Estimated by a model fitted to DFT

- P63/mcm Nb5N6(0001) on Fd-3m LaMg2(100): ML-estimated r2SCAN+rVV10 W_sep 2.79 J/m2
- film of Be(0001) on LaAlO₃(101̄4) (rhombohedral perovskite structure): ML-estimated r2SCAN+rVV10 (remark: this method failed a lab check: a work of adhesion's change between two substrates) W_sep 1.26 J/m2